Properties predicted by machine learning for materials that may not exist (not calculations)

[ML-r²SCAN with HSE06's shift] Ta22.7Zr6.8O70.5 glass (remark: a learned potential made the glass; this method failed a lab check): index of refraction at 633 nm = 2.127
[ML-r²SCAN with HSE06's shift] Si21.2P6.8Sr6.2O65.8 glass (remark: a learned potential made the glass; this method failed a lab check): index of refraction at 633 nm = 1.526
[ML-r²SCAN with HSE06's shift] amorphous Zr49Bi30La21 oxide (remark: a learned potential made the glass; this method failed a lab check): index of refraction at 633 nm = 2.240
[ML-r²SCAN with HSE06's shift] Hf14.3Ge11.7Zr7.3O66.7 glass (remark: a learned potential made the glass; this method failed a lab check): index of refraction at 633 nm = 1.988
[ML-r²SCAN with HSE06's shift] aluminum-hydrogen glass (82 at.% Al and 18 at.% H, 2.226 g/cm3) (remark: a learned potential made the glass; this method failed a lab check): index of refraction at 633 nm = 3.25
[ML-r²SCAN with HSE06's shift] amorphous K60Al33Sr7 oxynitride with 12% N (remark: a learned potential made the glass; this method failed a lab check): index of refraction at 633 nm = 1.730
[ML-r²SCAN with HSE06's shift] amorphous Zn75Ni15Ti10 oxide (remark: a learned potential made the glass; this method failed a lab check): index of refraction at 633 nm = 2.076
[ML-r²SCAN with HSE06's shift] La24.3Hf13.1O62.6 glass (remark: a learned potential made the glass; this method failed a lab check): index of refraction at 633 nm = 2.067
[ML-r²SCAN with HSE06's shift] Hf13.6Nb7.6Al7Zr5O66.8 glass (remark: a learned potential made the glass; this method failed a lab check): index of refraction at 633 nm = 2.084
[ML-r²SCAN with HSE06's shift] Si25.5Ti4.8B3.7O66 glass (remark: a learned potential made the glass; this method failed a lab check): index of refraction at 633 nm = 1.545
[ML-r²SCAN with HSE06's shift] Si21.9Al7.8Ba7.4O62.9 glass (remark: a learned potential made the glass; this method failed a lab check): index of refraction at 633 nm = 1.571
[ML-r²SCAN with HSE06's shift] Ta21.5W5.3Ti1.1O72 glass (remark: a learned potential made the glass; this method failed a lab check): index of refraction at 633 nm = 2.071
[ML-r²SCAN with HSE06's shift] amorphous N57Si33Al10 at 2.854 g/cm³ (remark: a learned potential made the glass; this method failed a lab check): index of refraction at 633 nm = 2.014
[ML-r²SCAN with HSE06's shift] Sn20.8Ga8.3Si5.6O65.3 glass (remark: a learned potential made the glass; this method failed a lab check): index of refraction at 633 nm = 1.938
[ML-r²SCAN with HSE06's shift] amorphous Co89Sc11 oxide (remark: a learned potential made the glass; this method failed a lab check): index of refraction at 633 nm = 2.074
[ML-r²SCAN with HSE06's shift] amorphous Fe69Ca16Si15 oxide (remark: a learned potential made the glass; this method failed a lab check): index of refraction at 633 nm = 1.906